rock-salt NbN(100)/TiAlN2(001) [rock salt (100)] by ML-r2SCAN+rVV10 -> work function of NbN minus that of TiAlN2 1.5 eV
PbCuO3 (R-3c) by ML-PBEsol+U -> largest ωLO among the polar modes 564 cm⁻¹
GePtZn (F-43m) by ML-r²SCAN -> transverse sound velocity 1.3 km s⁻¹
Bi4GaSTe2 (P2/m) by ML-r²SCAN -> predicted fundamental gap including spin–orbit effects 0.0 eV
S6Sc2Se (P321) by ML-r²SCAN -> effective mass of electrons along the crystallographic c axis 0.8 mₑ
ScAl8 (I4/mmm) by ML-r²SCAN -> unscreened Drude plasma frequency ħω_p 6.5 eV
Ag3Au2Bi3Ca3Eu3 (P-62m) by ML-r2SCAN+rVV10 -> magnetisation μ0M 0.62 T
Au4Sb2Te3 (C2/m) by ML-r²SCAN -> elastic constant C66 24 GPa
AgGe2MnSr (I-4m2) by ML-r²SCAN -> largest magnetic moment from the spin density integrated over an atomic sphere 4.0 μB
CaSrTa2Zn2 (P-3m1) by ML-r²SCAN -> Poisson's ratio ν 0.28
Si4AuFe3 (P4/mmm) by ML-r²SCAN -> average elastic wave velocity vm 3.6 km s⁻¹
ordered Ga0.25Al0.75N (P-43m), silicon substitutional on aluminum (SiAl) by ML-DD-RSH-CAM (remark: further charges may be stable) -> donor ionization energy (0/+1) 0.2 eV